Estimates, from a fitted model

# ML-estimated band gap energy [eV]; ML-estimated Debye θ [K]
Br1 In1 Sc2 Se4 = 1.57, 213
SrGa2Se4 = 2.93, 223
HfS1.9Te0.1 = 1.47, 230
ZnW0.68Mo0.32O4 = 3.31, 360
TiMn0.94Ni0.06O3 = 2.38, 559
InAs0.78P0.22 = 0.57, 251
Na1.85Zn0.99Co0.11SnS4.1 = 2.39, 236
La0.26Bi1.74S3 = 0.95, 212
B4 Fe1 Na3 O9 = 2.79, 496
Cs1.25K0.75GeO3 = 4.71, 253
In5 Se8 Tl1 = 1.74, 171
I-42m Ag2.85GeS4Au0.15 = 1.77, 198
Fm-3m Cs2WO3.24Cl2.76 = 3.84, 127
Ag2 Mn1 S4 Si1 = 2.74, 235
TaCo0.41Cu0.59O3 = 2.24, 381
As4 Ba3 K2 O14 = 4.79, 309